Surrogate-model predictions

ML-estimated HSE06 predicts that the first-neighbour pair formed by substitutional Be on the Ga site and the Ca_Ga substitutional defect in zinc-blende GaP (remark: shallow levels aren't counted) has a transition level above valence band (-1/-2) of 0.37 eV.
ML-predicted HSE06 predicts that the Te_O-In_i complex in bixbyite In2O3 has a binding energy (positive if they attract) (between neutral defects) of 0.48 eV.
surrogate HSE06 gives Ga in place of one Si atom next to a Fe interstitial in SiGe, ordered as zinc blende (the real alloy is random) (remark: shallow levels aren't counted) a transition level above valence band (0/-1) of 0.87 eV.
estimated HSE06 gives Sn occupying one Ga site and one C atom in an interstitial position side by side in wurtzite GaN (P63mc) a charge-conserving binding energy for Sn_Ga(+1) + C_i(-1) + e⁻ → Sn_Ga–C_i(-1) of 0.63 eV.
ML-estimated HSE06 gives the nearest-neighbour pair of Ta substituting for Hf and Te at a site normally held by O in monoclinic HfO2 (P21/c) a binding energy associated with Ta_Hf(-1) + Te_O(-2) → Ta_Hf–Te_O(-3) of 0.84 eV.
ML-predicted HSE06 predicts that an extra Cr atom between lattice sites as a nearest neighbour of P substituting for O in rock-salt MgO has a fixed-charge binding energy for P_O(+2) + Cr_i(+3) → P_O–Cr_i(+5) of -0.64 eV.
ML-estimated HSE06 gives a nearest-neighbor pair of a Be interstitial and substitutional K on the Y sublattice in bixbyite Y2O3 (remark: shallow levels aren't counted) a 0/-2 level relative to the VBM of 4.99 eV.
ML-predicted HSE06 predicts that a complex of substitutional O on the C sublattice and a Ni interstitial in cubic diamond (C) has a binding energy when E_F lies at mid-gap of 2.72 eV.
ML-HSE06 gives the Hf_Zr-Li_Zr complex in monoclinic ZrO2 a binding energy at E_F = the host's own trapped hole's level of 0 eV.
ML-estimated HSE06 gives F substituting for S as a nearest neighbour of Ni occupying one Mo site in molybdenite (MoS2) (P63/mmc) (remark: shallow levels aren't counted) a ε(0/-1) above the valence band maximum of 0.46 eV.
ML-estimated HSE06 gives a single N interstitial paired with the Mg_Si substitutional defect at nearest-neighbour distance in 4H-SiC a binding energy, neutral complex from neutral partners of 2.4 eV.
surrogate HSE06 hybrid DFT predicts that a defect pair of a tantalum-on-gallium substitution and a vanadium interstitial defect in beta-gallium oxide (C2/m, No. 12) (remark: shallow levels aren't counted) has a transition level below conduction band (+5/+4) of 2.72 eV.
ML-predicted r2SCAN gives interstitial Nb diffusion in Y3Al5O12 (Ia-3d) (garnet, charge +1) an energy barrier for diffusion (excluding formation) of 1.15 eV.
estimated HSE06 gives a boron atom occupying a silicon site paired with substitutional carbon on the hafnium sublattice in hafnon, HfSiO4 (remark: shallow levels aren't counted) a depth of the +3/+2 level below the CBM of 7.2 eV.
ML-predicted HSE06 predicts that Ge occupying one Al site in the first coordination shell of La at a site normally held by Al in wurtzite AlN has a reaction energy gain for Ge_Al(+1) + La_Al(+1) → Ge_Al–La_Al(+2) of -0.23 eV.
ML-estimated HSE06 predicts that one As atom in place of a host In atom adjacent to a vacancy on the P sublattice in zinc-blende InP (F-43m) has a binding energy when E_F lies at the conduction band's bottom of 1.08 eV.
surrogate HSE06 gives In on Sr's site next to interstitial Cu in tetragonal SrTiO3 (remark: shallow levels aren't counted) a +2/+1 level, VBM-referenced of 3.32 eV.
estimated HSE06 predicts that a complex of Ca at an In site and a Re atom occupying a Zn site in InGaZnO4 (P2/m) (an ordered alloy) has an energy lowering upon pairing, Ca_In(-1) + Re_Zn(+4) → Ca_In–Re_Zn(+3) of 1.16 eV.
estimated HSE06 gives the nearest-neighbour configuration of B substituting for Be and interstitial K in α-BeO a binding energy for B_Be(+1) + K_i(+1) → B_Be–K_i(+2) of -0.65 eV.
surrogate HSE06 predicts that a complex of Cd substituting for Si and a Li atom at an interstitial site in alpha-quartz SiO2 (P3221) has an equilibrium binding energy at the conduction band's bottom of 0.7 eV.
surrogate HSE06 predicts that Sb replacing a Hf atom paired with Y in place of one Zr atom in HfZrO4 (Pc) (an ordered alloy) has a binding energy (positive if they attract) (between neutral defects) of 3.89 eV.
ML-estimated HSE06 gives interstitial C beside a V_Zn vacancy in zincite (ZnO) (remark: shallow levels aren't counted) a +1/0 thermodynamic level (from VBM) of 0.89 eV.
surrogate HSE06 gives a complex of tellurium at a silicon site and a beryllium interstitial in diamond cubic Si (remark: shallow levels aren't counted) a location of ε(+2/+1) above the valence band edge of 0.81 eV.
ML-estimated HSE06 gives a complex of a Si_Sb substitution and Zr replacing a Ga atom in zinc-blende GaSb a binding energy with the Fermi level at mid-gap of 0.36 eV.
surrogate HSE06 gives a C interstitial paired with interstitial N in rutile SnO2 a binding energy (positive if they attract) (C_i(+2) + N_i(-1) → C_i–N_i(+1)) of 3.15 eV.
ML-estimated HSE06 predicts that the first-neighbour pair formed by the W-on-La substitution and B occupying one La site in hexagonal La2O3 has a complex binding energy for total charge -5 of 0.43 eV.
ML-predicted HSE06 predicts that Si at an As site paired with substitutional Ti on the Ga sublattice in ZB GaAs (remark: shallow levels aren't counted) has a transition level above valence band (0/-1) of 1.15 eV.
estimated r2SCAN predicts that the +2 state of interstitially diffusing Mn in BAs (zinc-blende) has a rate-limiting migration barrier of 1.52 eV.
surrogate r2SCAN gives Cr on the Si site paired with a Si vacancy in CoSi2 (fluorite-type) a hopping barrier for long-range diffusion of 1.87 eV.
ML-HSE06 predicts that a Sn atom occupying a Sc site paired with interstitial N in cubic Sc2O3 (Ia-3) (remark: shallow levels aren't counted) has a location of ε(+4/+3) above the valence band edge of 0.47 eV.
surrogate HSE06 predicts that Hf on Al's site next to interstitial Na in alpha-Al2O3 (R-3c) has a binding energy of the complex formed via Hf_Al(-1) + Na_i(-1) → Hf_Al–Na_i(-2) of 1.78 eV.
ML-estimated HSE06 gives a nearest-neighbor pair of a Mg_Ti substitution and K in place of one Ti atom in anatase (TiO2) an energy released by the reaction K_Ti(-1) + Mg_Ti(-2) → K_Ti–Mg_Ti(-3) of 0.45 eV.